Surrogate-model predictions

## Pm-3m RuAl(111) on Pbca HfO2(010)
ML-r2SCAN+rVV10 results
remark: this method failed a lab check: work of separation
W_sep: 2.22 J/m2

## orthorhombic Pd3Te2(021) covered by WC-type ZrTe(10-11)
ML-r2SCAN+rVV10 results
W_sep: 2.38 J/m2